Learned estimates of DFT results for real and hypothetical materials (not simulated directly):

ThIBr3 (#12) | ML-r²SCAN+rVV10 (remark: without LO-TO splitting) | maximum zone-center phonon frequency (no LO-TO splitting) 189 cm⁻¹
BaGeSi3O9 (P-6c2), C on O's site, in the growth that favours it most | ML-r²SCAN with HSE06 band edges (remark: further charges may be stable) | energy of defect formation with the Fermi level at the gap centre 5.06 eV
a-La0.8Hf0.2O1.6 on GaN | ML-r²SCAN with hybrid band edges (remark: a learned potential made the glass; this method failed a lab check) | electron barrier from GaN into La0.8Hf0.2O1.6 1.79 eV
Co2PtSi (#119) | ML-r2SCAN | shear elastic modulus 71 GPa